Surrogate-model predictions for materials that may not exist:

Calculations on In7BP8 (R-3) (300 K) with ML-r2SCAN+rVV10 yield a frequency below which phonons contribute 50% of κL of 37 cm^-1.

Calculations on Cu36Al16Ca3Sr (Cc) with ML-DFT-r2SCAN yield a bare conduction-electron plasma energy Ep of 3.6 eV.

Calculations on Ga2Si2O9H4 (P1) with ML-r2SCAN+rVV10 yield a ∂Eg/∂p of 49 meV/GPa.

With ML-DFT-r2SCAN, we obtain for La2Co7Ir7 (Pnma) an interband ε2 at 1.25 eV of 45.

With ML-DFT-r2SCAN, we obtain for Pt7Si2B2 (F-43m) a reflectance (λ = 450 nm) of 51 %.

With ML-r2SCAN+rVV10, we obtain for BiHgAs (P2_1/m) a spin-orbit-corrected formation energy per atom of 0.1 eV atom⁻¹.

Calculations on SrLa3Mn4 (Pmmm) with ML-DFT-r2SCAN yield a K/G of 1.6.

Calculations on BAs10C8ClO5 (I222) with ML-r2SCAN + spin-orbit coupling yield a valence-band spin-splitting strength αv of 0.099 eV Å.

Calculations on HgCdSrCs2O4 (Pmmm) with ML-r2SCAN + spin-orbit coupling yield a valence-band spin splitting Δv of 0.0 meV.

Calculations on C14Rb12N2O4Se (P21) with ML-r2SCAN+rVV10 yield a m*_DOS (electrons) of 3 mₑ.

With ML-r2SCAN+U, we obtain for WTm2RbO6 (R-3) an electron mass parallel to the c-axis of 10 mₑ.

Calculations on SnMnBi (I4mm) with ML-DFT-r2SCAN (remark: probably metallic, and in good metals electrons carry most of the heat) yield a κL,min of 0.38 W m-1 K-1.

With ML-DFT-r2SCAN, we obtain for RhMn3As4 (P-3m1) a volume per atom of 17 A^3/atom.

Calculations on Pb3Sb2Te2Se4 (P4_2/mmc) with ML-r2SCAN+rVV10 yield an in-plane (ab) hole effective mass of 0.13 mₑ.

Calculations on AlIn4Hf5 (P4/mmm) with ML-DFT-r2SCAN yield an interband ε2 at 2 eV of 16.

With ML-DFT-r2SCAN, we obtain for RhMn2Ti (P4/mmm) an interband ε2 at 2 eV of 26.

With ML-DFT-r2SCAN, we obtain for Pt2BaB (Ima2) an interband ε2 at 5 eV of 6.0.

With ML-DFT-r2SCAN, we obtain for Sr3Al2Ge3O12 (I41/acd) a volume per atom of 12 A^3/atom.

With ML-r2SCAN+rVV10, we obtain for the WS2(0001)/SrZn2P2(0001) interface, fit 2 a minimum atom–atom distance between film and substrate of 2.9 Å.

Calculations on HMg11NbO13 (P3m1) with ML-DFT-r2SCAN yield a ρ of 3.7 g/cm^3.

With ML-r2SCAN+U, we obtain for KFe(PO4)F (C2/c) a net magnetization of 0.00 T.

Calculations on K3BrCl2 (P2_12_12) with ML-r2SCAN+rVV10 yield a predicted band-gap deformation potential dE_g/d ln V of -3.1 eV.

With ML-DFT-r2SCAN, we obtain for Sc2VCu3 (R-3m) a worst-axis ρ0λ of 19 ×10⁻¹⁶ Ω m².

With ML-DFT-r2SCAN, we obtain for Hf2AuGa3 (P63/mmc) a daylight transmittance of a 10 nm film of 21 %.